Rough figures, taken from calculations and perturbed at random

| formula | space group | case | functional | result |
|---|---|---|---|---|
| α-quartz SiO2 | - | As_Si-S_O pair | approximate HSE06 | fixed-charge binding energy (q = +1) 1.01 eV |
| monoclinic ZrO2 | P21/c | Sr_Zr-Ta_Zr complex | approximate HSE06 | complex binding energy for total charge -2 0.48 eV |
| quartz-type GeO2 | - | single Hf atom replacing Ge in the first coordination shell of the Al_Ge substitutional defect | approximate HSE06 | binding energy (positive if they attract) (between neutral defects) 0.11 eV |
| silicon | - | Te substituting for Si beside Au on the Si site | approximate HSE06 | ε(+1/0) above the valence band maximum 0.17 eV |